Properties predicted by machine learning for possibly hypothetical materials (not calculations):

- Zr6InBi2 (space group P-62m): ML-r²SCAN interband imaginary permittivity ε″ at 5 eV 9
- NaAgSn2Br6 (space group R3): ML-r2SCAN+rVV10 shifted to the HSE06 gap direct-transition absorption onset at α = 1 × 10⁴ cm⁻¹ 3.4 eV
- CoAlZnSn (space group F-43m): ML-r²SCAN interband imaginary permittivity ε″ at 3 eV 22
- Sc2CoIrN (space group P4/mmm): ML-r²SCAN 66 component of the elastic stiffness tensor in Voigt notation 76 GPa
- Ga3TcN4 (space group Pmn2_1): ML-r²SCAN E_form (SOC) -0.3 eV per atom
- KCa4Hg2InC16 (space group C2/m): ML-r2SCAN+rVV10 total DOS at the Fermi energy 0.17 per eV per atom
- ScHf3Ru2 (space group Pmc2_1): ML-r²SCAN interband imaginary permittivity ε″ at 1.25 eV 24
- KHfF5 (space group Cmce): ML-HSE06 predicted band gap in the presence of spin-orbit coupling 9.0 eV
- ScY2Al4 (space group Immm): ML-r²SCAN interband imaginary permittivity ε″ at 1 eV 27
- BiScTe (space group Pmn21): ML-r²SCAN energy of cohesion 3.8 eV per atom
- HfMo2/Si (100) metal-semiconductor junction, with interfacial S: ML-r2SCAN with HSE06 band edges (remark: this method failed a lab check) hole Schottky barrier 0.8 eV
- NbH10C4OS2Cl3 (space group P1): ML-r2SCAN+rVV10 average sound velocity 1.9 km/s